Estimated by a model fitted to DFT

1. hexagonal Ta4AlC3(0001)/trigonal CaMg2Sb2(10-11): ML-r²SCAN+rVV10 (remark: this method failed a lab check: work of separation) work of interfacial separation 1.83 J/m2